Calculated results with some random noise added

Task: estimate the approximate HSE06 result for the O vacancy beside La in place of one Zr atom in monoclinic ZrO2 in P21/c.
Answer: -1/-2 thermodynamic level (from VBM) 4.92 eV

Q: What does approximate HSE06 give for a vacant Cd site directly beside the V_Te defect in zinc-blende CdTe?
A: The transition level above valence band (+2/0) is 0.41 eV.

Q: What does approximate HSE06 give for O at a N site next to an extra, interstitial H atom in wurtzite AlN?
A: The +2/0 level relative to the VBM is 2.5 eV.

Q: What does approximate HSE06 give for an empty Mo lattice site adjacent to O substituting for S in 2H-MoS2 in P63/mmc?
A: The transition level for 0/-1 relative to the VBM is 0.32 eV.

Q: What does approximate HSE06 give for the 1NN complex of a single Zn vacancy with the O vacancy in wurtzite ZnO in P63mc?
A: The +2/+1 level relative to the VBM is -0.09 eV.

Q: What does approximate HSE06 give for S on Si's site in diamond cubic Si?
A: The location of ε(+1/0) above the valence band edge is 1.15 eV.

Q: What does approximate HSE06 give for the Mg_Cu-H_i complex in Cu2O in Pn-3m (remark: the host may rearrange around Mg_Cu–H_i(+1); the host may rearrange around Mg_Cu–H_i(0))?
A: The transition level above valence band (+1/0) is 0.72 eV.

Task: estimate the approximate HSE06 result for aluminum on the zirconium site next to lanthanum on the hafnium site in HfZrO4 in Pc (an ordered alloy) (remark: the host may rearrange around Al_Zr–La_Hf(+1); the host may rearrange around Al_Zr–La_Hf(0)).
Answer: transition level for +1/0 relative to the VBM 0.69 eV

Task: estimate the approximate HSE06 result for one N atom in place of a host O atom immediately neighbouring Sn on the In sublattice in crystalline InGaZnO4, with Ga and Zn ordered in rows.
Answer: +1/0 level relative to the VBM 0.65 eV

Q: What does approximate HSE06 give for the nearest-neighbour pair of the Mg_C substitutional defect and one S atom in place of a host C atom in C in Fd-3m?
A: The 0/-2 charge-state transition energy above the VBM is 5.41 eV.

Q: What does approximate HSE06 give for a nearest-neighbor pair of a missing W atom and Re replacing a W atom in 2H-WSe2 (remark: at or just beyond a band edge in HSE06)?
A: The thermodynamic +1/0 level above the valence band is 0.37 eV.

Task: estimate the approximate HSE06 result for the 1NN complex of the Be_B substitutional defect with the V_B defect in cubic BN (remark: Be_B–v_B(-3) may not be converged; Be_B–v_B can rearrange into a lower defect).
Answer: E(-2/-3) − E_VBM 3.67 eV

Q: What does approximate HSE06 give for a single Ca atom replacing Al with one H atom in an interstitial position as its nearest neighbour in α-Al2O3?
A: The ε(+2/+1) above the valence band maximum is -0.12 eV.

Q: What does approximate HSE06 give for the Be_Si-F_i complex in 4H-SiC in P63mc (remark: the host may rearrange around Be_Si–F_i(+1); Be_Si–F_i can rearrange into a lower defect)?
A: The transition level for +1/0 relative to the VBM is 0.33 eV.

Q: What does approximate HSE06 give for the In vacancy in the first coordination shell of the Mg_In substitutional defect in bixbyite In2O3 in Ia-3 (remark: the host may rearrange around Mg_In–v_In(+1))?
A: The transition level above valence band (+1/0) is 0.52 eV.

Q: What does approximate HSE06 give for substitutional N on the O sublattice next to Y on the Ge site in alpha-quartz GeO2 (remark: N_O–Y_Ge can rearrange into a lower defect)?
A: The ε(0/-1) above the valence band maximum is 2.97 eV.